Surrogate-model predictions

{"formula": "CuSbS2(001) covered by HfTe3(001)", "xc": "surrogate r2SCAN+rVV10", "remark": "this method failed a lab check: work of separation", "work of separation W_sep [J/m2]": 0.48}
{"formula": "Al(001) deposited on LaGaO3(120)", "xc": "surrogate r2SCAN+rVV10", "remark": "this method failed a lab check: a work of adhesion's change between two substrates", "work of separation W_sep [J/m2]": 1.34}
{"formula": "B13C2(0001) covered by SrMg(111)", "xc": "surrogate r2SCAN+rVV10", "work of separation W_sep [J/m2]": 3.73}
{"formula": "Ba3P14(010) covered by Cu2CdSiSe4(110)", "xc": "surrogate r2SCAN+rVV10", "work of separation W_sep [J/m2]": 0.62}
{"formula": "I4/mcm CuAl2(211) on Fm-3m ScSb(100)", "xc": "surrogate r2SCAN+rVV10", "work of separation W_sep [J/m2]": 1.32}
{"formula": "Al(001) deposited on C49-type TiSi2(010)", "xc": "surrogate r2SCAN+rVV10", "remark": "this method has passed no lab check, and failed one on pairs that react", "work of separation W_sep [J/m2]": 2.66}
{"formula": "Pt2Si3(0001) covered by LaNi2(111)", "xc": "surrogate r2SCAN+rVV10", "work of separation W_sep [J/m2]": 2.76}
{"formula": "Sr(111) deposited on OsB2(110)", "xc": "surrogate r2SCAN+rVV10", "remark": "this method has passed no lab check, and failed one on pairs that react", "work of separation W_sep [J/m2]": 2.16}
{"formula": "trigonal SiO2(10-11) covered by TaO2(100)", "xc": "surrogate r2SCAN+rVV10", "remark": "this method failed a lab check: work of separation", "work of separation W_sep [J/m2]": 2.45}
{"formula": "RuAl(110) on ZnTiO3(0001) (ilmenite structure)", "xc": "surrogate r2SCAN+rVV10", "remark": "this method failed a lab check: a work of adhesion's change between two substrates", "work of separation W_sep [J/m2]": 1.28}
{"formula": "Cu2GeSe3(010) covered by BeTe(110)", "xc": "surrogate r2SCAN+rVV10", "work of separation W_sep [J/m2]": 1.2}
{"formula": "Ba3V2O8(0001) covered by B13C2(0001)", "xc": "surrogate r2SCAN+rVV10", "remark": "this method failed a lab check: work of separation", "work of separation W_sep [J/m2]": 1.71}
{"formula": "Cmc21 BaMgF4(010) on P43212 Cu2S(101)", "xc": "surrogate r2SCAN+rVV10", "work of separation W_sep [J/m2]": 0.37}
{"formula": "PdCoO2(01-15) covered by TaC(100)", "xc": "surrogate r2SCAN+rVV10", "work of separation W_sep [J/m2]": 2.19}
{"formula": "F-43m ScNiSb(100) on Pm-3m SrZrO3(110)", "xc": "surrogate r2SCAN+rVV10", "work of separation W_sep [J/m2]": 1.4}
{"formula": "C2/m NbAs2(20-1) on I4/mmm TiH2(101)", "xc": "surrogate r2SCAN+rVV10", "work of separation W_sep [J/m2]": 2.06}
{"formula": "Au(001) deposited on TiN(110)", "xc": "surrogate r2SCAN+rVV10", "remark": "this method has passed no lab check, and failed one on pairs that react", "work of separation W_sep [J/m2]": 2.32}
{"formula": "Pm-3m LaZn(110) on Pm-3m ErMg(111)", "xc": "surrogate r2SCAN+rVV10", "work of separation W_sep [J/m2]": 1.98}
{"formula": "SiC(110) [F-43m] covered by In(101)", "xc": "surrogate r2SCAN+rVV10", "remark": "this method failed a lab check: work of separation", "work of separation W_sep [J/m2]": 1.73}
{"formula": "Li(100) covered by Lu(0001)", "xc": "surrogate r2SCAN+rVV10", "work of separation W_sep [J/m2]": 1.46}
{"formula": "ZrN(100) covered by RhSi(110)", "xc": "surrogate r2SCAN+rVV10", "work of separation W_sep [J/m2]": 2.25}
{"formula": "ScPt3(100) covered by Sc5Si3(0001)", "xc": "surrogate r2SCAN+rVV10", "work of separation W_sep [J/m2]": 4.06}
{"formula": "Cr3Si(100) covered by TiAl(110)", "xc": "surrogate r2SCAN+rVV10", "work of separation W_sep [J/m2]": 3.77}
{"formula": "Pnma YCuS2(100) on Pnma GeSe(100)", "xc": "surrogate r2SCAN+rVV10", "work of separation W_sep [J/m2]": 0.3}
{"formula": "PtTe2(0001) covered by MnSb(10-10)", "xc": "surrogate r2SCAN+rVV10", "work of separation W_sep [J/m2]": 0.46}
{"formula": "Nb(110) on Si-ended W5Si3(110) (W5Si3 structure)", "xc": "surrogate r2SCAN+rVV10", "remark": "this method has passed no lab check, and failed one on pairs that react", "work of separation W_sep [J/m2]": 4.18}
{"formula": "Ag(001) deposited on TiSi(110)", "xc": "surrogate r2SCAN+rVV10", "remark": "this method has passed no lab check, and failed one on pairs that react", "work of separation W_sep [J/m2]": 2}
{"formula": "P4mm BaTiO3(110) on Fm-3m Tl2PtCl6(110)", "xc": "surrogate r2SCAN+rVV10", "work of separation W_sep [J/m2]": 0.39}
{"formula": "Co(0001) deposited on WO3(−101)", "xc": "surrogate r2SCAN+rVV10", "remark": "this method failed a lab check: a work of adhesion's change between two substrates", "work of separation W_sep [J/m2]": 1.04}
{"formula": "SiC2N4(100) covered by ScPtSb(100)", "xc": "surrogate r2SCAN+rVV10", "work of separation W_sep [J/m2]": 1.81}
{"formula": "Bi2MoO6(120) covered by monoclinic MoO2(010)", "xc": "surrogate r2SCAN+rVV10", "remark": "this method failed a lab check: work of separation", "work of separation W_sep [J/m2]": 1.71}
{"formula": "BaAg2(011) covered by Ta2B(101)", "xc": "surrogate r2SCAN+rVV10", "work of separation W_sep [J/m2]": 1.96}